1. Lu4Hf3O12 (space group P-1), Ta on Hf's site: ML-DD-RSH-CAM (remark: further charges may be stable) (0/+) thermodynamic transition level above the valence band edge 5.64 eV
2. GaAs/Al$_{0.3125}$In$_{0.6875}$As, pseudomorphic on InP(001): ML-HSE06+SOC (remark: this method failed a lab check) VBM of GaAs relative to In$_{0.6875}$Al$_{0.3125}$As 0.28 eV
3. NaBi(SeO$_{4}$)$_{2}$ (space group C2/m): ML-r2SCAN+rVV10 formation energy from the elements -1.11 eV atom⁻¹
4. KCl (001)/Au (001) interface: ML-r2SCAN+rVV10 with HSE06 band edges electron Schottky barrier 3.51 eV
5. barium orthosilicate (space group Fddd), C substitutional on O: ML-r2SCAN with HSE06 band edges (remark: further charges may be stable) acceptor ionization energy (-/0) 3.69 eV
6. Sc5Al15As12P8 (space group P-43m): ML-r2SCAN+rVV10 estimated band gap 1.04 eV
7. intermetallic Rb$_{4}$CuPt$_{7}$ (space group P$\bar{3}$1m), (001) surface: ML-r2SCAN+rVV10 surface formation energy 0.38 J/m²
8. intermetallic Sc$_{3}$Ir$_{6}$Ga$_{5}$ (space group Pmmn), (010) surface: ML-r²SCAN surface formation energy 1.60 J/m²
9. Mg2GaAl (space group C2/m), (010) surface: ML-r²SCAN WF 3.94 eV
10. SrNiO3 (space group P63/mmc), (0001) surface: ML-r2SCAN+U VBM depth below vacuum 4.91 eV
11. magnesium molybdenum nitride (Mg$_{3}$MoN$_{4}$) (space group Pmn2$_{1}$): ML-r²SCAN estimated band gap 3.52 eV
12. amorphous In23Ga31Te46: ML-r2SCAN+rVV10 (remark: a learned potential made the glass) volumetric mass density 5.65 g/cm3
13. CoMn gate on a-Al$_{2}$O$_{3}$, interfacial oxygen 2 nm⁻²: ML-r²SCAN (remark: a learned potential made the glass; this method failed a lab check) effective metal work function 4.61 eV
14. barium strontium sulfide (Ba$_{3}$SrS$_{4}$) (space group Cmmm), F substitutional on S, in the growth that favours it most: ML-r2SCAN with HSE06 band edges (remark: further charges may be stable) formation energy for E$_{F}$ in the middle of the band gap -0.67 eV
15. SnO$_{2}$ (100)/Cu (111) interface: ML-r2SCAN+rVV10 (remark: this method failed a lab check) ideal work of separation 1.35 J/m²
16. a-Hf-Zr-Al-Si-O (cation ratio Hf:Zr:Al:Si = 41:27:20:12): ML-r2SCAN+rVV10 (remark: a learned potential made the glass) formation energy -3.52 eV atom⁻¹